{"compound": "In₈Sr₁₉N₇", "space_group": "No. 225", "system": "(331) face", "method": "ML-r2SCAN+rVV10", "E_vac − EF [eV]": 2.83}
{"compound": "SnPdSc", "space_group": "No. 189", "system": "(112̄1) face", "method": "ML-r²SCAN", "E_vac − EF [eV]": 4.14}